Surrogate-model predictions

According to ML-estimated r2SCAN+rVV10, Pt2B(0001) on rhombohedral LaAlO3(10-14) (remark: this method failed a lab check: work of separation) has a separation work of 1.36 J m-2. At the ML-estimated r2SCAN+rVV10 level, I4/mmm TiAl3(001) on Pbcn Mo2C(111) shows a separation work of 3.87 J m-2. At the ML-estimated r2SCAN+rVV10 level, Pm-3n V3Si(100) on Pnnm Pd2B(110) shows a separation work of 3.42 J m-2. At the ML-estimated r2SCAN+rVV10 level, P4/mmm MnGa(001) on Fm-3m LaS(100) shows a separation work of 1.6 J m-2. According to ML-estimated r2SCAN+rVV10, PdAs2(110) on Pb2ZrTiO6(110) [perovskite (100)] (remark: this method failed a lab check: work of separation) has a separation work of 0.63 J m-2. At the ML-estimated r2SCAN+rVV10 level, Al(111) on Ra(100) shows a separation work of 0.97 J m-2. At the ML-estimated r2SCAN+rVV10 level, BaS(100) on PrOCl(001) shows a separation work of 0.26 J m-2. At the ML-estimated r2SCAN+rVV10 level, PrB6(111) on Co2MnSn(100) shows a separation work of 3.24 J m-2. At the ML-estimated r2SCAN+rVV10 level, HgIn(01-12) on rhombohedral Al2O3(01-12) (remark: this method failed a lab check: work of separation) shows a separation work of 0.56 J m-2. At the ML-estimated r2SCAN+rVV10 level, Pnnm CrB4(001) on P4/mmm NbIr(101) shows a separation work of 5.01 J m-2. At the ML-estimated r2SCAN+rVV10 level, Pt2Si3(0001) on YOF(01-12) (remark: this method failed a lab check: work of separation) shows a separation work of 1.74 J m-2. At the ML-estimated r2SCAN+rVV10 level, Fm-3m Co2FeAl(111) on Pnnm Ti2Se(010) shows a separation work of 4.07 J m-2.